{"compound": "GaInCu2O4", "space_group": "P-3m1", "system": "Au at the Cu position, growth conditions most conducive to defect formation", "method": "ML-r²SCAN with HSE06 band edges", "remark": "further charges may be stable", "ΔHf (EF = E_VBM + Eg/2) [eV]": 0.7}
{"compound": "SnCo2O5", "space_group": "Cmcm", "system": "interstitial Ru", "method": "an ML model of the study of a defect (r²SCAN, against HSE06's band edges, with one trapped carrier's self-interaction removed)", "remark": "further charges may be stable", "defect formation energy for a midgap Fermi level, minimized over the allowed atomic chemical potentials [eV]": 2.7}
{"compound": "Ba3Te2O9", "space_group": "P63/mmc", "system": "Tl at the Ba position", "method": "an ML model of the study of a defect (r²SCAN, against HSE06's band edges, with one trapped carrier's self-interaction removed)", "remark": "further charges may be stable", "defect formation energy for a midgap Fermi level, minimized over the allowed atomic chemical potentials [eV]": 1.9}
{"compound": "AgLa3O5", "space_group": "R3m", "system": "interstitial O, growth conditions most conducive to defect formation", "method": "ML-r²SCAN with HSE06 band edges", "remark": "further charges may be stable", "ΔHf (EF = E_VBM + Eg/2) [eV]": 0.1}
{"compound": "V2Nb9Sb9O50", "space_group": "Pmna", "system": "vacancy on the vanadium sublattice, growth conditions most conducive to defect formation", "method": "ML-r²SCAN with HSE06 band edges", "remark": "further charges may be stable", "ΔHf (EF = E_VBM + Eg/2) [eV]": 6.5}
{"compound": "BeNa2SiTe4", "space_group": "I-4", "system": "interstitial H", "method": "an ML model of the study of a defect (r²SCAN+rVV10, against HSE06's band edges)", "remark": "further charges may be stable", "defect formation energy for a midgap Fermi level, minimized over the allowed atomic chemical potentials [eV]": 1.5}
{"compound": "Nb3Bi7O18", "space_group": "P1", "system": "Er at the Nb position, growth conditions most conducive to defect formation", "method": "ML-r²SCAN with HSE06 band edges", "remark": "further charges may be stable", "ΔHf (EF = E_VBM + Eg/2) [eV]": -0.1}
{"compound": "Bi2O6S", "space_group": "C2/c", "system": "interstitial H", "method": "an ML model of the study of a defect (r²SCAN+rVV10, against HSE06's band edges)", "remark": "further charges may be stable", "defect formation energy for a midgap Fermi level, minimized over the allowed atomic chemical potentials [eV]": 0.7}
{"compound": "Ca3SnO", "space_group": "Pm-3m", "system": "interstitial H, in the growth that favours it most", "method": "ML-r²SCAN with HSE06 band edges", "remark": "further charges may be stable", "ΔHf (EF = E_VBM + Eg/2) [eV]": 1.4}
{"compound": "Zn3HgTe4", "space_group": "P-43m", "system": "Fe at the Zn position, growth conditions most conducive to defect formation", "method": "ML-r²SCAN+rVV10 with HSE06 band edges", "remark": "further charges may be stable", "ΔHf (EF = E_VBM + Eg/2) [eV]": 0.4}
{"compound": "TiO2", "space_group": "Pbca", "system": "V on Ti's site, in the growth that favours it most", "method": "ML-r²SCAN with HSE06 band edges", "remark": "further charges may be stable", "ΔHf (EF = E_VBM + Eg/2) [eV]": -0.3}
{"compound": "AlCuSe2", "space_group": "I-42d", "system": "antisite Cu on the Al sublattice, growth conditions most conducive to defect formation", "method": "ML-r²SCAN with HSE06 band edges", "remark": "further charges may be stable", "ΔHf (EF = E_VBM + Eg/2) [eV]": -0.1}
{"compound": "AlInN2", "space_group": "Pmc21", "system": "interstitial Cd, growth conditions most conducive to defect formation", "method": "ML-r²SCAN with HSE06 band edges", "remark": "further charges may be stable", "ΔHf (EF = E_VBM + Eg/2) [eV]": 4.2}
{"compound": "GaLiPS", "space_group": "R3m", "system": "antisite P on the S sublattice, growth conditions most conducive to defect formation", "method": "ML-r²SCAN with HSE06 band edges", "remark": "further charges may be stable", "ΔHf (EF = E_VBM + Eg/2) [eV]": 0.7}
{"compound": "La2PoSe5", "space_group": "Pbam", "system": "La on Po's site, in the growth that favours it most", "method": "ML-r²SCAN with HSE06 band edges", "remark": "further charges may be stable", "ΔHf (EF = E_VBM + Eg/2) [eV]": 0.2}
{"compound": "In4GeS4", "space_group": "Pa-3", "system": "interstitial Ga", "method": "an ML model of the study of a defect (r²SCAN, against HSE06's band edges)", "remark": "further charges may be stable", "defect formation energy for a midgap Fermi level, minimized over the allowed atomic chemical potentials [eV]": 0.7}